| Formula | Space group | Case | Functional | Result |
|---|---|---|---|---|
| HfPd12Sn3 | #123 | (114) facet | an ML model of the study of adsorption in HSE06+D4 (starting from r²SCAN's structures) | adsorption energy of S by HSE06+D4 -1.98 eV |
| RhIr2Zn5 | #139 | (112) facet | an ML model of the study of adsorption in HSE06 (starting from r²SCAN's structures) | adsorption energy of O by HSE06 0.61 eV |